Neural-network predictions for possibly hypothetical materials:

When Ca2Au3In (space group Fmmm) is calculated with ML-DFT-r2SCAN, the predicted band gap is 0.00 eV.